Estimates, from a fitted model

Columns: ML-estimated forbidden gap [electron volts]; ML-estimated formation enthalpy per atom [eV atom⁻¹]; ML-estimated high-frequency permittivity
Tl0.15Ag0.85H | 1.93 0.20 6.9
SbN | 1.38 0.20 10.3
Cu1.001Ga4.386Se8.563S0.05 | 1.73 -0.68 7.1
Co0.2125Ni0.6375V2Se4 | 0.23 -0.77 17.2
Ho3Mg0.5SiTe0.01S6.99 (P63) | 2.69 -1.9 6.1
Mn7Ge2O11 | 3.64 -2.0 3.85
SnH5CI2.4Br0.6N2 | 1.72 -0.32 3.96
CsKP2S8 | 2.99 -0.70 3.95
CeCdAgS3 | 2.05 -1.3 6.2
AgCoS2 | 0.99 -0.39 10.7
KPSe0.01S2.99 | 2.69 -0.8 4.01
MgSe2O5 | 4.44 -1.5 3.58
K3Sr1.5B4.5ClO10 | 6.22 -2.7 2.45
Pb0.95Cd0.05I2 | 2.47 -0.60 7.0
KFeSe2O8 | 2.42 -1.2 3.29
HoH5Se2O8 | 5.11 -1.5 3.06
In0.9B0.1N (F-43m) | 1.15 -0.13 6.8
Sn2SbS1.65Se0.35I3 | 1.56 -0.40 8.7
ZrIrSb0.97As0.03 | 1.91 -1.0 13.6
Lu0.4Tb0.6VO4 | 3.56 -3.2 4.00
CoNi2O3 | 3.38 -1.3 5.2
Fe0.4Cu0.6Al2O4 | 2.31 -2.8 3.69
Cu2ZnSn0.13Si0.87S4 (I-4) | 2.65 -0.70 6.2
AgRu0.18Ta0.82O3 | 2.17 -2.0 6.0
K2.25Cs0.75Ta2AsSe11 | 1.58 -0.80 6.0
Ba2CdAsP (Cmc21) | 1.18 -1.0 8.9
Ag3SbSe4 | 0.71 -0.15 9.9
Zn0.7Ni0.3F2 | 6.51 -2.5 2.21
Ba2.4Zn0.6Dy2P4S16 | 3.22 -1.3 4.99
Ba3Sm2P4S16 | 3.28 -1.4 4.95
NiTiGd2O6 | 2.68 -3.2 4.89
Sb1.77Cu0.23S3 (Pnma) | 1.28 -0.29 11.7